Rough figures, taken from calculations and perturbed at random

monoclinic hafnia, (Sn_Hf–W_Hf) defect complex by approximate HSE06 → binding energy (positive if they attract) (Sn_Hf(0) + W_Hf(0) → Sn_Hf–W_Hf(0)) 0.06 eV